# Neural-network predictions for known or invented materials (not simulated directly)

Calculations on a LaScO$_{3}$/NaSbO$_{3}$ heterostructure on KTaO$_{3}$(001) with an ML model of a dielectric-dependent hybrid+SOC (remark: this method failed a lab check) yield a valence band step from NaSbO$_{3}$ to LaScO$_{3}$ of 0.58 eV.
Calculations on AgNbO3/CaHf0.5Ti0.5O3 on SrZrO3(001) with an ML model of a dielectric-dependent hybrid+SOC (remark: this method failed a lab check) yield a valence band step from CaHf$_{0.5}$Ti$_{0.5}$O$_{3}$ to AgNbO$_{3}$ of 0.93 eV.
With an ML model of a dielectric-dependent hybrid+SOC, we obtain for a β-Al$_{0.25}$In$_{0.25}$Ga$_{1.5}$O$_{3}$/β-Ga$_{1.75}$In$_{0.25}$O$_{3}$ heterostructure on β-AlIn$_{0.25}$Ga$_{0.75}$O$_{3}$(001) (remark: this method failed a lab check) a valence band step from β-In$_{0.25}$Ga$_{1.75}$O$_{3}$ to β-Al$_{0.25}$In$_{0.25}$Ga$_{1.5}$O$_{3}$ of 0.01 eV.
With an ML model of a dielectric-dependent hybrid+SOC, we obtain for an YGaO$_{3}$/Sr$_{0.5}$Ba$_{0.5}$TiO$_{3}$ heterostructure on Y$_{0.5}$Bi$_{0.5}$Al$_{0.25}$Sc$_{0.75}$O$_{3}$(001) (remark: this method failed a lab check) a valence band step from Ba$_{0.5}$Sr$_{0.5}$TiO$_{3}$ to YGaO$_{3}$ of -0.40 eV.
With an ML model of a dielectric-dependent hybrid+SOC, we obtain for a β-Ga$_{0.5}$Al$_{1.5}$O$_{3}$/β-Ga$_{1.25}$Al$_{0.75}$O$_{3}$ heterostructure on β-Ga$_{2}$O$_{3}$(001) (remark: this method failed a lab check) a valence band step from β-Al$_{0.75}$Ga$_{1.25}$O$_{3}$ to β-Al$_{1.5}$Ga$_{0.5}$O$_{3}$ of -0.22 eV.
Calculations on a La$_{0.5}$Bi$_{0.5}$Al$_{0.75}$Sc$_{0.25}$O$_{3}$/LaGa$_{0.75}$Al$_{0.25}$O$_{3}$ heterostructure on SrTiO$_{3}$(001) with an ML model of a dielectric-dependent hybrid+SOC (remark: this method failed a lab check) yield a valence band step from LaAl$_{0.25}$Ga$_{0.75}$O$_{3}$ to La$_{0.5}$Bi$_{0.5}$Al$_{0.75}$Sc$_{0.25}$O$_{3}$ of 0.37 eV.
Calculations on a KSb$_{0.75}$Ta$_{0.25}$O$_{3}$/SrGe$_{0.75}$Hf$_{0.25}$O$_{3}$ heterostructure on SrGeO$_{3}$(001) with an ML model of a dielectric-dependent hybrid+SOC (remark: this method failed a lab check) yield a valence band step from SrHf$_{0.25}$Ge$_{0.75}$O$_{3}$ to KTa$_{0.25}$Sb$_{0.75}$O$_{3}$ of -0.73 eV.
With an ML model of a dielectric-dependent hybrid+SOC, we obtain for a BaTi$_{0.75}$Sn$_{0.25}$O$_{3}$/YLu$_{0.25}$In$_{0.75}$O$_{3}$ heterostructure on KTaO$_{3}$(001) (remark: this method failed a lab check) a valence band step from YIn$_{0.75}$Lu$_{0.25}$O$_{3}$ to BaSn$_{0.25}$Ti$_{0.75}$O$_{3}$ of -0.24 eV.
With an ML model of a dielectric-dependent hybrid+SOC, we obtain for a CaTi$_{0.25}$Zr$_{0.75}$O$_{3}$/LaScO$_{3}$ heterostructure on KTaO$_{3}$(001) (remark: this method failed a lab check) a valence band step from LaScO$_{3}$ to CaZr$_{0.75}$Ti$_{0.25}$O$_{3}$ of -0.36 eV.
Calculations on a β-AlGa$_{0.75}$In$_{0.25}$O$_{3}$/β-Ga$_{0.5}$Al$_{1.5}$O$_{3}$ heterostructure on β-AlGaO$_{3}$(001) with an ML model of a dielectric-dependent hybrid+SOC (remark: this method failed a lab check) yield a valence band step from β-Al$_{1.5}$Ga$_{0.5}$O$_{3}$ to β-AlIn$_{0.25}$Ga$_{0.75}$O$_{3}$ of 0.23 eV.
Calculations on a β-Ga$_{1.5}$Al$_{0.5}$O$_{3}$/β-AlGa$_{0.5}$In$_{0.5}$O$_{3}$ heterostructure on β-Al$_{0.25}$Ga$_{1.75}$O$_{3}$(001) with an ML model of a dielectric-dependent hybrid+SOC (remark: this method failed a lab check) yield a valence band step from β-AlIn$_{0.5}$Ga$_{0.5}$O$_{3}$ to β-Al$_{0.5}$Ga$_{1.5}$O$_{3}$ of -0.07 eV.
With an ML model of a dielectric-dependent hybrid+SOC, we obtain for a β-Al$_{0.25}$In$_{0.5}$Ga$_{1.25}$O$_{3}$/β-AlGa$_{0.75}$In$_{0.25}$O$_{3}$ heterostructure on β-AlIn$_{0.25}$Ga$_{0.75}$O$_{3}$(001) (remark: this method failed a lab check) a valence band step from β-AlIn$_{0.25}$Ga$_{0.75}$O$_{3}$ to β-Al$_{0.25}$In$_{0.5}$Ga$_{1.25}$O$_{3}$ of 0.35 eV.
With an ML model of a dielectric-dependent hybrid+SOC, we obtain for a PbSnO$_{3}$/Ba$_{0.5}$Sr$_{0.5}$Zr$_{0.25}$Ti$_{0.75}$O$_{3}$ heterostructure on Ba$_{0.5}$Sr$_{0.5}$Zr$_{0.25}$Ge$_{0.75}$O$_{3}$(001) (remark: this method failed a lab check) a valence band step from Ba$_{0.5}$Sr$_{0.5}$Zr$_{0.25}$Ti$_{0.75}$O$_{3}$ to PbSnO$_{3}$ of 0.50 eV.
With an ML model of a dielectric-dependent hybrid+SOC, we obtain for a Bi$_{0.5}$La$_{0.5}$LuO$_{3}$/Ba$_{0.5}$Sr$_{0.5}$Hf$_{0.75}$Sn$_{0.25}$O$_{3}$ heterostructure on Ba$_{0.5}$Pb$_{0.5}$Hf$_{0.75}$Ge$_{0.25}$O$_{3}$(001) (remark: this method failed a lab check) a valence band step from Ba$_{0.5}$Sr$_{0.5}$Hf$_{0.75}$Sn$_{0.25}$O$_{3}$ to La$_{0.5}$Bi$_{0.5}$LuO$_{3}$ of 1.42 eV.
Calculations on a β-Ga$_{1.25}$Al$_{0.75}$O$_{3}$/β-AlGaO$_{3}$ heterostructure on β-Al$_{0.25}$In$_{0.25}$Ga$_{1.5}$O$_{3}$($\bar{2}$01) with an ML model of a dielectric-dependent hybrid+SOC (remark: this method failed a lab check) yield a valence band step from β-AlGaO$_{3}$ to β-Al$_{0.75}$Ga$_{1.25}$O$_{3}$ of 0.07 eV.
Calculations on a β-Ga$_{1.75}$In$_{0.25}$O$_{3}$/β-Ga$_{1.25}$Al$_{0.75}$O$_{3}$ heterostructure on β-Al$_{0.5}$In$_{0.5}$GaO$_{3}$($\bar{2}$01) with an ML model of a dielectric-dependent hybrid+SOC (remark: this method failed a lab check) yield a valence band step from β-Al$_{0.75}$Ga$_{1.25}$O$_{3}$ to β-In$_{0.25}$Ga$_{1.75}$O$_{3}$ of 0.13 eV.
Calculations on PbGeO3/Ba0.5Sr0.5Sn0.75Ge0.25O3 on BaSnO3(001) with an ML model of a dielectric-dependent hybrid+SOC (remark: this method failed a lab check) yield a valence band step from Ba$_{0.5}$Sr$_{0.5}$Sn$_{0.75}$Ge$_{0.25}$O$_{3}$ to PbGeO$_{3}$ of 1.05 eV.
Calculations on PbZrO3/SrZr0.75Sn0.25O3 on PbHfO3(001) with an ML model of a dielectric-dependent hybrid+SOC (remark: this method failed a lab check) yield a valence band step from SrZr$_{0.75}$Sn$_{0.25}$O$_{3}$ to PbZrO$_{3}$ of 1.35 eV.
Calculations on a PbTi$_{0.75}$Hf$_{0.25}$O$_{3}$/SrHfO$_{3}$ heterostructure on K$_{0.5}$Na$_{0.5}$NbO$_{3}$(001) with an ML model of a dielectric-dependent hybrid+SOC (remark: this method failed a lab check) yield a valence band step from SrHfO$_{3}$ to PbHf$_{0.25}$Ti$_{0.75}$O$_{3}$ of 1.42 eV.
With an ML model of a dielectric-dependent hybrid+SOC, we obtain for β-Al0.75In0.25GaO3/β-AlGaO3 on β-Al0.75Ga1.25O3(010) (remark: this method failed a lab check) a valence band step from β-AlGaO$_{3}$ to β-Al$_{0.75}$In$_{0.25}$GaO$_{3}$ of 0.06 eV.
Calculations on a β-In$_{0.5}$Al$_{0.5}$GaO$_{3}$/β-In$_{0.25}$Al$_{0.75}$GaO$_{3}$ heterostructure on β-Ga$_{2}$O$_{3}$($\bar{2}$01) with an ML model of a dielectric-dependent hybrid+SOC (remark: this method failed a lab check) yield a valence band step from β-Al$_{0.75}$In$_{0.25}$GaO$_{3}$ to β-Al$_{0.5}$In$_{0.5}$GaO$_{3}$ of 0.36 eV.
With an ML model of a dielectric-dependent hybrid+SOC, we obtain for a β-In$_{0.25}$Al$_{0.75}$GaO$_{3}$/β-Al$_{0.5}$In$_{0.25}$Ga$_{1.25}$O$_{3}$ heterostructure on β-Ga$_{2}$O$_{3}$(001) (remark: this method failed a lab check) a valence band step from β-Al$_{0.5}$In$_{0.25}$Ga$_{1.25}$O$_{3}$ to β-Al$_{0.75}$In$_{0.25}$GaO$_{3}$ of -0.09 eV.
With an ML model of a dielectric-dependent hybrid+SOC, we obtain for a Pb$_{0.5}$Sr$_{0.5}$HfO$_{3}$/KNbO$_{3}$ heterostructure on Sr$_{0.5}$Pb$_{0.5}$SnO$_{3}$(001) (remark: this method failed a lab check) a valence band step from KNbO$_{3}$ to Sr$_{0.5}$Pb$_{0.5}$HfO$_{3}$ of 0.61 eV.
With an ML model of a dielectric-dependent hybrid+SOC, we obtain for KTaO3/Sr0.5Ca0.5Sn0.25Ti0.75O3 on Ba0.5Sr0.5Sn0.25Ge0.75O3(001) (remark: this method failed a lab check) a valence band step from Sr$_{0.5}$Ca$_{0.5}$Sn$_{0.25}$Ti$_{0.75}$O$_{3}$ to KTaO$_{3}$ of -0.12 eV.